La2Ga2O7 (P-1) by ML-r2SCAN+U and HSE06 => high-frequency dielectric constant 3.51
ZrS (P-6m2), (10-10) surface by ML-r2SCAN+rVV10 => γ_surf 2.00 J/m²
amorphous strontium titanium hafnium oxide (Ti/(Sr+Ti+Hf) = 0.1, Hf/(Sr+Ti+Hf) = 0.05) by ML-r2SCAN (remark: a learned potential made the glass) => εs 14.3
CaLa2N2 (Immm) by ML-r2SCAN => bulk elastic modulus 66 GPa